Surrogate-model predictions

At the ML-estimated r2SCAN+rVV10 level, NiSb (10-11) on top of PtGeSe (010) (remark: this method failed a lab check: work of separation) shows a work of separation of 1.45 J/m².

At the ML-estimated r2SCAN+rVV10 level, hexagonal CdS (0001)A on top of BaMg₂P₂ (0001) shows a work of separation of 1.18 J/m².

According to ML-estimated r2SCAN+rVV10, LaCuO₃ (11-20) on top of HfSiO₄ (101) (remark: this method failed a lab check: work of separation) has a work of separation of 1.41 J/m².

According to ML-estimated r2SCAN+rVV10, MoB (001) on top of LaMg (100) has a work of separation of 2.88 J/m².